Predictions of a model fitted to DFT for known or invented materials (not first-principles results):

We ran ML-r²SCAN on Cl dissolved in W at 700 K and found that its free energy of segregation to grain boundaries is -2.8 eV.
When Sn dissolved in Cu at 800 K is calculated with ML-r²SCAN, the free energy of segregation to grain boundaries is -0.6 eV.
We ran ML-r²SCAN on P dissolved in Cu at 550 K and found that its free energy of segregation to grain boundaries is -0.9 eV.
When Sn dissolved in Al at 500 K is calculated with ML-r²SCAN, the free energy of segregation to grain boundaries is -0.7 eV.
We ran ML-r²SCAN on Br dissolved in Ti at 900 K and found that its free energy of segregation to grain boundaries is -0.5 eV.
When Ca in Al at 450 K is calculated with ML-r²SCAN, the free energy of segregation to grain boundaries is -1.1 eV.
We ran ML-r²SCAN on Cr in Au at 900 K and found that its free energy of segregation to grain boundaries is -0.1 eV.
We ran ML-r²SCAN on Ti in Cu at 800 K and found that its free energy of segregation to grain boundaries is -0.4 eV.
When As in Pt at 550 K is calculated with ML-r²SCAN, the free energy of segregation to grain boundaries is -0.7 eV.
We ran ML-r²SCAN on La in hcp Co at 650 K and found that its free energy of segregation to grain boundaries is -1.8 eV.
When Br dissolved in Ag at 600 K is calculated with ML-r²SCAN, the free energy of segregation to grain boundaries is -0.5 eV.
We ran ML-r²SCAN on Sc dissolved in Cu at 800 K and found that its free energy of segregation to grain boundaries is -0.8 eV.